Machine-learning estimates, not calculations

When C on As's site next to Lu on Ga's site in zinc-blende GaAs is calculated with surrogate HSE06, the binding energy of the neutral pair is 0.25 eV.
We ran ML-HSE06 on Ta in place of one B atom paired with substitutional Zr on the B sublattice in bulk hexagonal BN and found that its binding energy (positive if they attract) (Ta_B(-1) + Zr_B(-1) → Ta_B–Zr_B(-2)) is 1.33 eV.
When a Cr_i interstitial beside a F atom occupying an O site in bixbyite Sc2O3 is calculated with ML-estimated HSE06 (remark: shallow levels aren't counted), the E(+3/+2) − E_VBM is 2.66 eV.
We ran estimated HSE06 on one Te atom in place of a host S atom and a single Se atom replacing S on neighbouring sites in 2H-WS2 and found that its binding energy (attraction positive) for Se_S(0) + Te_S(0) → Se_S–Te_S(0) is -0.11 eV.
We ran ML-r2SCAN on interstitial Zr atoms [+2] in GaSb [F-43m] (zinc-blende) and found that its energy barrier for diffusion (excluding formation) is 1.54 eV.
When Mn on the Mg site next to Zr in place of one Mg atom in MgO [Fm-3m] is calculated with ML-predicted HSE06, the binding energy when E_F lies at mid-gap is 0.24 eV.
When the 1NN complex of Te substituting for N with a single Sn atom replacing Ga in wurtzite GaN [P63mc] is calculated with ML-predicted HSE06, the binding energy (positive if they attract) (between neutral defects) is -0.72 eV.
We ran ML-predicted HSE06 on the Ca_Hf substitutional defect and the Sn_Hf substitutional defect side by side in ferroelectric orthorhombic HfO2 and found that its energy gain upon Ca_Hf(-2) + Sn_Hf(0) → Ca_Hf–Sn_Hf(-2) is 0.13 eV.
We ran estimated HSE06 on Mo on Ga's site next to a vacancy of Ga in monoclinic Ga2O3 and found that its binding energy of the complex formed via Mo_Ga(+1) + v_Ga(-2) → Mo_Ga–v_Ga(-1) is 2.31 eV.
When the complex formed by substitutional Sb and vanadium in an interstitial position in Si is calculated with surrogate HSE06, the association energy (positive means attraction) for (Sb_Si–vanadium_i)[2+] from Sb_Si[1+] + vanadium_i[1+] is -0.2 eV.
When the 1NN complex of an interstitial H atom with substitutional P on the C site in C [Fd-3m] is calculated with surrogate HSE06 (remark: shallow levels aren't counted), the transition level above valence band (+2/+1) is 0.53 eV.
When a single C atom replacing F immediately neighbouring substitutional Hf on the Ca site in fluorite CaF2 is calculated with estimated HSE06, the reaction energy gain for C_F(0) + Hf_Ca(+2) → C_F–Hf_Ca(+2) is 1.21 eV.
When a Zn atom occupying a Si site beside a Se atom occupying a N site in orthorhombic Si2N2O is calculated with ML-estimated HSE06 (remark: shallow levels aren't counted), the -1/-3 level, VBM-referenced is 6.29 eV.
When the Zr vacancy adjacent to C on the O sublattice in monoclinic ZrO2 is calculated with surrogate HSE06, the complex binding energy, C_O(-2) + v_Zr(-4) → C_O–v_Zr(-6) is -1.48 eV.
When migration of interstitial palladium in ZnTe [F-43m] (zinc-blende, charge +1) is calculated with ML-r2SCAN, the migration barrier is 0.2 eV.
We ran ML-HSE06 on a carbon atom occupying a phosphorus site next to interstitial fluorine in cubic InP [F-43m] (remark: shallow levels aren't counted) and found that its 0/-2 level below the conduction band minimum is 0.36 eV.
When the Mg_Sn-Sr_Sn pair in rutile SnO2 [P42/mnm] is calculated with ML-HSE06, the stabilization energy of the pair in Mg_Sn(0) + Sr_Sn(0) → Mg_Sn–Sr_Sn(0) is 1.97 eV.
We ran surrogate r2SCAN on mobile interstitial Ti in charge state +2 in SnO [P4/nmm] (tetragonal) and found that its diffusion barrier is 1.02 eV.
We ran ML-HSE06 on Zn occupying one Ga site next to the Zn-on-Ga substitution in cubic GaP and found that its binding energy in the neutral charge state is 0.04 eV.
We ran surrogate HSE06 on the Ga_Al-N_i pair in zinc-blende AlAs and found that its pair binding energy at total charge -1 is 0.11 eV.
When a complex of Cl replacing a N atom and Mn replacing an Al atom in 2H-AlN is calculated with ML-predicted HSE06 (remark: shallow levels aren't counted), the 0/-1 charge-state transition energy above the VBM is 5.29 eV.
We ran surrogate HSE06 on the B_Al-Se_O complex in theta-Al2O3 and found that its Fermi-level-dependent binding energy at the valence band's top is 1.31 eV.
We ran surrogate HSE06 on Te at a C site next to a vacancy on the Si site in 4H-SiC and found that its binding energy for E_F pinned at the conduction band's bottom is 5.31 eV.
When interstitial Ta atoms in the +3 charge state in Y3Al5O12 [Ia-3d] (garnet) is calculated with ML-estimated HSE06, the rate-limiting migration barrier is 1.52 eV.